GdTa7O19 (P-6c2) by ML-r2SCAN -> effective mass of holes 5.7 m₀
Sr2Bi2Cu2O7 (R-3m, No. 166) by ML-r2SCAN -> effective mass of holes 3.4 m₀
Sn2MoF8 (P-1) by ML-r²SCAN+U+rVV10 -> effective mass of holes 3.7 m₀
Au2Al2TeS3 (C2, No. 5) by ML-r2SCAN -> effective mass of holes 0.92 m₀
Ba6Bi3N (P21/c, No. 14) by ML-r²SCAN+rVV10 -> effective mass of holes 1.59 m₀
KClO4 (Cmcm) by ML-r2SCAN -> effective mass of holes 8.0 m₀
Cs2KRuF6 (Fm-3m, No. 225) by ML-r²SCAN+U -> effective mass of holes 27.8 m₀
SrZrF6 (R-3) by ML-r2SCAN -> effective mass of holes 14.9 m₀
LiB3O5 (P212121, No. 19) by ML-r2SCAN -> effective mass of holes 10.3 m₀
SrPdO3 (P63mc, No. 186) by ML-r2SCAN -> effective mass of holes 2.95 m₀
NaMg2AlTe4 (P-42m) by ML-r²SCAN+rVV10 -> effective mass of holes 1.09 m₀
Ge12H20N2OSi (P21, No. 4) by ML-r²SCAN+rVV10 -> effective mass of holes 2.22 m₀
C18H18Bi2Br6Se4 (P-1, No. 2) by ML-r²SCAN+rVV10 -> effective mass of holes 2.59 m₀
LiBr (Fm-3m) by ML-r²SCAN+rVV10 -> effective mass of holes 1.38 m₀
Sr9Te2Se4S3 (P-3m1, No. 164) by ML-r²SCAN+rVV10 -> effective mass of holes 0.74 m₀
AgGaI4 (I-4, No. 82) by ML-r²SCAN+rVV10 -> effective mass of holes 1.50 m₀
Cs2PbFBrCl2 (I4mm, No. 107) by ML-r²SCAN+rVV10 -> effective mass of holes 0.55 m₀
Pb2SrF8 (Cm, No. 8) by ML-r2SCAN -> effective mass of holes 5.6 m₀
Sr2SnGeSe4 (P2/m) by ML-r²SCAN+rVV10 -> effective mass of holes 0.62 m₀
FrClF6 (R-3, No. 148) by ML-r2SCAN -> effective mass of holes 13.3 m₀
Ag2CdSnSe2S2 (C2) by ML-HSE06 with spin-orbit coupling where it matters, averaged at 300 K, over all directions -> HSE06 mean hole effective mass m_h* 0.75 m₀
SrSc2TiBe4S11 (R-3) by ML-r2SCAN -> effective mass of holes 1.19 m₀
Gd2SiI2 (P-3m1) by ML-r²SCAN+rVV10 -> effective mass of holes 1.08 m₀
K8Ba3Ra3O10 (Pnn2) by ML-r2SCAN -> effective mass of holes 3.4 m₀
Sc2PtO5 (Cmcm) by ML-r2SCAN -> effective mass of holes 1.72 m₀
FeTi6SbO16 (P2, No. 3) by ML-r²SCAN+U -> effective mass of holes 4.6 m₀
Li3UO2F5 (Fddd, No. 70) by ML-r2SCAN -> effective mass of holes 7.6 m₀
LiHfFeNi3P2O12 (P21/c, No. 14) by ML-r²SCAN+U -> effective mass of holes 10.0 m₀
MnS2 (P21/c) by ML-r2SCAN -> effective mass of holes 1.47 m₀
Tl3ErSe3 (R-3, No. 148) by ML-r2SCAN -> effective mass of holes 0.41 m₀
CsInH4 (Pnma, No. 62) by ML-r2SCAN -> effective mass of holes 2.94 m₀
CsLiMgH4 (P63mc, No. 186) by ML-r2SCAN -> effective mass of holes 1.63 m₀